Machine-learning estimates, not calculations

At the ML-HSE level, Fe_{Hf}–Nb_{Hf} in monoclinic hafnium(IV) oxide (space group P21/c) (remark: shallow levels aren't counted) shows a transition level above valence band (-1/-2) of 4.29 eV.